compound	theory	remark	estimated optical gap E_opt from Tauc extrapolation [eV]
amorphous (Nb2O5)0.88(Al2O3)0.12	ML-r²SCAN with HSE06's shift	a learned potential made the glass; this method failed a lab check	4.19
amorphous Bi56Ge10Se4S30 (at.%)	ML-r²SCAN with HSE06's shift	a learned potential made the glass; this method failed a lab check	0.77